According to ML-r2SCAN+rVV10, Ni2GeS4 (Pnma, orthorhombic) has an average electron effective mass of 1.33 m_e.

At the ML-r2SCAN+rVV10 level, CsK2Au3Bi2 (R-3m) shows an average electron effective mass of 0.220 m_e.